- kesterite Cu₂ZnSnS₄(100) contacted by hexagonal Ti(0001): ML-r²SCAN+rVV10 with HSE06 band edges (remark: this method failed a lab check) electron barrier 0.44 eV